Estimates for ideal, clean interfaces

delafossite PtCoO$_2$(01$\bar{1}$2) on top of cubic CoGa(110) by surrogate r²SCAN+rVV10 => work of separation 2.38 J/m²
tetragonal Ti$_2$N(110) on top of cubic TaC(100) by surrogate r²SCAN+rVV10 => work of separation 3.25 J/m²
C15 ZrW$_2$(111) on top of tetragonal Zr$_2$Si(001) by surrogate r²SCAN+rVV10 => work of separation 4.72 J/m²
hexagonal YB$_2$(10$\bar{1}$1) on top of orthorhombic Sr$_3$GeO(010) by surrogate r²SCAN+rVV10 (remark: this method failed a lab check: work of separation) => work of separation 1.52 J/m²